Estimates, from a fitted model

# ML-estimated fundamental band gap [eV]; ML-estimated heat of formation [eV/atom]; ML-estimated rigidity [GPa]; ML-estimated static dielectric constant; ML-estimated Young modulus [GPa]
Zr0.98P0.02S2 1.83, -1.75, 25, 30.1, 61
Y0.8La0.2CuSeO 2.61, -2.19, 37, 18.2, 100
Al6Ni3S2O18 4.46, -2.47, 60, 6.4, 160
KP0.02Sb0.98S2 1.88, -0.78, 9, 16.6, 22
In0.96Si0.04P 1.42, -0.33, 33, 12.9, 80
Zn2NCl0.4Br0.6 [Pna21] 3.12, -0.68, 31, 8.9, 80
Cu2Se0.5S0.5 [P21/c] 1.42, -0.24, 22, 14.1, 58
Cd3AsSe4Cl 2.20, -0.59, 14, 13.7, 38
BaLa2Se3.3S0.7 2.35, -2.35, 28, 16.2, 70
Pr0.8Bi1.2Se0.98S0.74Te1.22 0.37, -0.95, 20, 54, 51
EuCa3Fe4O12 0.85, -2.38, 90, 30.9, 210
Na3S0.03Mo0.97ClO4 4.67, -2.14, 18, 5.9, 44
Pb3WI2O5 2.90, -1.47, 15, 24.6, 38
BTe4P 1.08, 0.05, 10, 11.2, 25
S0.3N0.7 3.52, 0.68, 5.7, 4.85, 14
Cd3ZnTe4 1.63, -0.52, 16, 10.2, 43